Estimates only: a machine-learned model predicted what each named method would give, and no value below is a calculation or measurement. Some random noise has been added.

As for the Ta_i defect where Nb3Ge meets Si(001) (remark: an idealized interface), the energy of segregation (dopant at the optimal interface site minus dopant in the semiconductor) with estimated r2SCAN comes out at -2.3 eV.
Within estimated r2SCAN, the interface segregation energy (referenced to the dopant inside the semiconductor, negative if the best interface site attracts it) for one W atom in an interstitial position in the interfacial region of VGe2/SiGe(110) (remark: an idealized interface) comes to -2.57 eV.
The predicted neutral-pair binding energy for P substituting for As and the V_B defect on neighbouring sites in BAs, using estimated HSE06, is 0.4 eV.
For a system consisting of the Te-on-Si substitution at an interface site in the Mo3Ge/Si(001) stack (remark: an idealized interface), the estimated r2SCAN segregation energy is -2.1 eV.
For substitutional Mg at the interface of amorphous SiO1.22N0.52 on Si(001) (remark: an idealized interface; a learned potential made the glass), estimated r2SCAN gives the dopant segregation energy (best interface site relative to the semiconductor interior, negative if the interface is preferred) as about -1.24 eV.
